Compound, Space group, Theory, Plasma energy ħω_p [eV]
Sn3Tc, Pmmn, ML-r2SCAN meta-GGA, 3.37
Hf6CoIr5, Cmmm, ML-r2SCAN meta-GGA, 4.35
Mg2AlSn, P2_1/m, ML-r2SCAN meta-GGA, 5.37
Sr2Ir2Al, C2/c, ML-r2SCAN meta-GGA, 2.65